| Formula | Method | Remark | Separation work [J/m^2] |
|---|---|---|---|
| film of CuZn(110) on TaC(001) (rock salt type) | ML-r²SCAN+rVV10 | this method failed a lab check | 2.03 |
| film of Ta(110) on AlPO4(10−12) (berlinite type) | ML-r²SCAN+rVV10 | this method failed a lab check | 1.47 |